Approximate values: calculated results with some random noise added.

Applied to single-layer PdS2 supported on Al(111) (remark: the sheet didn't stay whole), approximate r2SCAN+rVV10 gives the energy per unit area to separate the interface into unrelaxed slabs as 1.64 J/m².
Our approximate r²SCAN estimate of the work per unit area to separate the interface without relaxation for a crystalline NbTaN2 gate on amorphous ZrO2 (remark: a learned potential made the glass) is 0.94 J/m².
The table lists the approximate r²SCAN work per unit area to separate the interface without relaxation for an Ir3Cd gate on amorphous SiO2 (remark: a learned potential made the glass) as 0.1 J/m².
In approximate r²SCAN, the work per unit area to separate the interface without relaxation associated with crystalline WZrN2 on amorphous HfO2 with 2 O/nm² between them (remark: a learned potential made the glass) is 2.69 J/m².
Applied to single-layer PtSe2 supported on Ni(100), approximate r2SCAN+rVV10 gives the energy per unit area to separate the interface into unrelaxed slabs as 2.33 J/m².
What does approximate r2SCAN+rVV10 give for the energy per unit area to separate the interface into unrelaxed slabs of monolayer Sb2Te3 on Rh(110) (remark: the sheet didn't stay whole)? about 3.82 J/m².
Property: work per unit area to separate the interface without relaxation; system: an AlRu gate on amorphous ZrO2 (remark: a learned potential made the glass); approximate r²SCAN value: about 2.7 J/m².
The table lists the approximate r²SCAN work per unit area to separate the interface without relaxation for a crystalline Ti3HfN4 gate on amorphous HfO2, interfacial oxygen 7 nm⁻² (remark: a learned potential made the glass) as about 4.9 J/m².
In the approximate r2SCAN+rVV10 description of single-layer ZrS3 supported on Cd(0001), the energy per unit area to separate the interface into unrelaxed slabs is about 0.80 J/m².
For single-layer GaSe supported on Ir(100), the approximate r2SCAN+rVV10 energy per unit area to separate the interface into unrelaxed slabs is 1.70 J/m².
